Surrogate-model predictions for possibly hypothetical materials.

With ML-r2SCAN meta-GGA, we obtain for Hg₂Bi₅Sb₅Se₁₆ in P3̄m1, trigonal a states at Fermi level with spin-orbit coupling of 0.051 per eV per atom.

Calculations on Ni₈HoSe₈ in Fm3̄m, cubic with ML-r2SCAN meta-GGA (remark: 4f moments left out) yield a spin polarisation at Fermi level of 8 %.

Calculations on SrCl₂ in P4₂/mnm, tetragonal with ML-r²SCAN+rVV10 shifted to the HSE06 gap yield a refractive index at 589 nm of 1.6.

Calculations on Mo2Ir3Rh in P4/mmm with ML-r2SCAN meta-GGA yield a formation energy with spin-orbit coupling of -0.2 eV/atom.